platinum tetrafluoride (Fdd2, no. 43) / ML-DFT (r2SCAN) / electron effective mass m* 5.1 m0